{"compound": "P42/mnm TiO2(110) on F-43m CdTe(110)", "method": "ML-r2SCAN+rVV10 with HSE06 band edges", "hole barrier from TiO2 into CdTe [eV]": -2.6}